Estimates for ideal, clean interfaces

surrogate r2SCAN+rVV10 gives Ag(100) on top of AlInP2(001) [zincblende (100)] (remark: this method failed a lab check: work of separation) a work of separation of 1.25 J/m².
surrogate r2SCAN+rVV10 predicts that YSi(010) on top of ZnSe(110) (remark: this method failed a lab check: work of separation) has a work of separation of 1.11 J/m².
surrogate r2SCAN+rVV10 predicts that Immm Sr2PdO3(001) on Cmcm MgTi2O5(001) has a work of separation of 1.14 J/m².
surrogate r2SCAN+rVV10 predicts that B-terminated AlB2(0001) with a Hf(0001) overlayer (remark: this method has passed no lab check, and failed one on pairs that react) has a work of separation of 5.33 J/m².
surrogate r2SCAN+rVV10 gives Mo(110) on top of V5Si3(110) a work of separation of 5.02 J/m².
surrogate r2SCAN+rVV10 gives LaRh2(100) on top of BaWO4(001) (remark: this method failed a lab check: work of separation) a work of separation of 1.01 J/m².
surrogate r2SCAN+rVV10 predicts that ZrSiSe(001) on top of ThNiSn(110) (remark: this method failed a lab check: work of separation) has a work of separation of 1.06 J/m².
surrogate r2SCAN+rVV10 predicts that Au(110) on top of Ag2BaSnS4(100) (remark: this method failed a lab check: work of separation) has a work of separation of 0.94 J/m².